Neural-network predictions.

ML-r2SCAN run on hexagonal CZnZr₂ (space group P6₃/mmc) finished: net spin moment = 0.001 μ_B/atom
ML-r2SCAN run on orthorhombic BiKS₂ (space group Fdd2) finished: net spin moment = 0.000 μ_B/atom
ML-HSEsol run on tetragonal BiO₆Y₃ (space group P4₂/mnm) finished: net spin moment = 0.000 μ_B/atom
ML-r2SCAN+rVV10 run on rhombohedral GdKTe₂ (space group R3̄m) finished: net spin moment = 0.000 μ_B/atom
ML-r2SCAN run on tetragonal Be₄GaRh₆Si₃ (space group I4/mmm) finished: net spin moment = 0.000 μ_B/atom
ML-HSE06 run on orthorhombic CrMg₃N₄ (space group Pmmn) finished: net spin moment = 0.000 μ_B/atom
ML-r2SCAN run on rhombohedral Ni₂SbZr₅ (space group R3̄m) finished: net spin moment = 0.002 μ_B/atom
ML-r2SCAN run on orthorhombic BCr₄Nd (space group Imma) (remark: 4f moments left out) finished: net spin moment = 0.001 μ_B/atom
ML-r2SCAN run on tetragonal Rh₆ScTb (space group P4/mmm) (remark: 4f moments left out) finished: net spin moment = 0.001 μ_B/atom
ML-r2SCAN run on monoclinic Ge₂MnO₁₈W₆ (space group C2/m) finished: net spin moment = 0.006 μ_B/atom
ML-r2SCAN+U run on orthorhombic Fe₅Li₃Nb₂O₁₇ (space group Pmmm) finished: net spin moment = 0.002 μ_B/atom
ML-r2SCAN+rVV10 run on Y4BiSe3 (space group I4/mmm) finished: net spin moment = 0.000 μ_B/atom